Throughout this document, values are a machine-learned model's estimates of what the named functional would produce, not calculations or measurements. Some random noise has been added.

The surrogate HSE data give the binding energy (positive if they attract) (between neutral defects) for As on O's site next to Pd on Al's site in α-Al2O3 (R-3c) as 2.1 eV.
For Ni_i-Al_i in cubic scandium oxide, the pairing energy for neutral defects (energy cost of separating the pair) at the surrogate HSE level of theory is 0.95 eV.
Based on surrogate HSE, the binding energy (positive if they attract) (between neutral defects) for a Se atom occupying a N lattice site next to a S interstitial defect in 2H-aluminum nitride is estimated at 2.9 eV.
Applied to the copper-zirconium pair (Cu_Sc–Zr_i) in C-type scandium sesquioxide, surrogate HSE gives the pairing energy (> 0 is attractive) for neutral defects as 8.9 eV.
